Estimated by a model fitted to DFT

wurtzite ZnO (space group P63mc), F on O's site next to Fe on Zn's site
functional: surrogate HSE
complex binding energy (positive means attraction) for n-type limit, E$_F$ = E$_c$: 0.08 eV

4H-SiC (space group #186), Cd interstitial migration, q=0
functional: surrogate r²SCAN
migration barrier: 1.07 eV